Estimates, from a fitted model

Columns: ML-estimated volume per atom [Å³]; ML-estimated thermal conductivity λ [W/m·K]
indium sulfoiodide, 32 1.25
VCr2B3, 8.7 35.9
Tl5S3, 28 0.74
Sc3Al6Fe2, 16.4 8.4
Li7BC7Br2O4, 14.3 2.56
CdH5I3C3N2 [C2/c], 18.8 1.20
Na5CrS6, 22 1.26
K2HfZrTe2Se3, 30 0.79
Ag3W0.85Te0.15C5S5N5O2, 19.4 1.24
Ba3Sb2SnO9, 14.6 2.26
Lu2S3O9, 14.9 2.83
Co2(BO3)(OH), 9.4 3.31
InHg(SCN)4, 21 1.56
Na5TlO4, 14.8 3.32
SrYbSn3, 30 11.4
Sc4C3, 13.7 8.9